Estimates for ideal, clean interfaces

Crystal & Method & Remark & W_sep [J m-2] \\
\hline
K(110) in contact with ilmenite-structured ZnTiO3(10−14) & ML-estimated r2SCAN+rVV10 & this method failed a lab check: a work of adhesion's change between two substrates & 0.93 \\